monoclinic Cl2H12O5Si13 in P21, monoclinic was studied in ML-r²SCAN+rVV10, where its energy offset between the first and second valence bands equals 0.002 eV.
Within ML-r²SCAN+rVV10, monoclinic Br11Cl33Fr3Hg20Na in P21/c, monoclinic is found to have an energy offset between the first and second valence bands of 0.002 eV.
monoclinic Br2F10Ge in P21/c, monoclinic was studied in ML-r²SCAN+rVV10, where its energy offset between the first and second valence bands equals 0.001 eV.
Within ML-DFT-r2SCAN, monoclinic Co2GaKO8 in C2/m, monoclinic is found to have an energy offset between the first and second valence bands of 0.206 eV.
Within ML-r²SCAN+rVV10, PaAgSb2Se3S3 in P21 is found to have an energy offset between the first and second valence bands of 0.130 eV.
tetragonal FLaTe in P4/nmm, tetragonal was studied in ML-DFT-r2SCAN, where its energy offset between the first and second valence bands equals 0.000 eV.
Si15H13Cl4N3Zn in Imm2 was studied in ML-r²SCAN+rVV10, where its energy offset between the first and second valence bands equals 0.035 eV.
Within ML-r²SCAN+rVV10, rhombohedral BiIn3NaPrSe8 in R-3, rhombohedral is found to have an energy offset between the first and second valence bands of 0.103 eV.